Surrogate-model predictions

Q: What does ML-estimated r2SCAN+rVV10 give for AlInAs₂(100) [zincblende (110)] grown on LaOCl(001)?
A: The work of separation is 0.48 J/m².

Q: What does ML-estimated r2SCAN+rVV10 give for TiSi₂(021) [Cmcm] grown on GdScO₃(100) (remark: this method failed a lab check: work of separation)?
A: The work of separation is 1.4 J/m².

Task: estimate the ML-estimated r2SCAN+rVV10 result for Ti₃InN(110) grown on cubic La₂O₃(110) (remark: this method failed a lab check: work of separation).
Answer: work of separation 2.63 J/m²

Task: estimate the ML-estimated r2SCAN+rVV10 result for Fd-3m YRh2(100) on P63mc GaN(10-10) (remark: this method failed a lab check: work of separation).
Answer: work of separation 2.8 J/m²